Surrogate-model predictions

When the interstitial Be atom in charge state +2 in ZnSe (F-43m) (zinc-blende) is calculated with ML-predicted r2SCAN, the migration barrier is 0.64 eV.
When interstitially diffusing Co in charge state 0 in ZnTe (F-43m) (zinc-blende) is calculated with ML-estimated r2SCAN, the long-range migration barrier is 0.36 eV.
We ran ML-predicted r2SCAN on Ba_Al–V_Al pair in the -4 charge state in Al2O3 (corundum) and found that its long-range migration barrier is 2.75 eV.
We ran surrogate HSE06 on vacancy-assisted Te on P sites (with V_P) with charge +2 in zinc-blende GaP and found that its migration barrier is 3.03 eV.
When interstitial Zn atoms in charge state 0 in C (diamond-cubic) is calculated with surrogate r2SCAN, the rate-limiting migration barrier is 1.24 eV.
We ran surrogate r2SCAN on Ta migration by the vacancy mechanism in SiC (F-43m) (3C, on Si's site, paired with a vacancy of Si, charge +2) and found that its migration enthalpy is 5.9 eV.
When W migration by the interstitial mechanism in Ga2O3 (C2/m) (β-phase, charge +1) is calculated with surrogate r2SCAN, the migration barrier is 0.83 eV.
When the -6 state of the Ca_Zr-V_Zr pair in tetragonal ZrO2 is calculated with surrogate r2SCAN, the migration barrier is 2.96 eV.